Machine-learning estimates, not calculations

ML-HSE06 run on zircon, ZrSiO4, nearest-neighbor pair of a Ni interstitial and an O vacancy (remark: shallow levels aren't counted) finished: ε(+3/+2) referenced to the valence band edge = 1.86 eV